Estimated by a model fitted to DFT

According to ML-DFT-HSE06, the (Cu_i–K_i) defect complex in α-quartz silicon dioxide (space group P3221) (remark: shallow levels aren't counted) has a trap level E_t − E_v (+2/0) of 4.43 eV.

At the ML-estimated DFT-HSE06 level, the (V_Ge–Fe_i) defect complex in zinc-blende GeSi (alloy with ordered site occupancy) shows a binding energy (energy released on pairing) for V_Ge′′ + Fe_i^× → (V_Ge–Fe_i)′′ of 2.03 eV.